Machine-learning estimates, not calculations

{"formula": "InBr(110)/AlAs(110)", "xc": "ML-predicted r2SCAN+rVV10", "interfacial work of separation [J/m²]": 0.6}
{"formula": "K(100)/Mo(111)", "xc": "ML-predicted r2SCAN+rVV10", "interfacial work of separation [J/m²]": 1.09}
{"formula": "SnSe(010) (Cmcm)/Sr3As4(110)", "xc": "ML-predicted r2SCAN+rVV10", "interfacial work of separation [J/m²]": 0.6}
{"formula": "NiAl(110) on IrSi(011) (MnP structure)", "xc": "ML-predicted r2SCAN+rVV10", "remark": "this method has passed no lab check, and failed one on pairs that react", "interfacial work of separation [J/m²]": 2.92}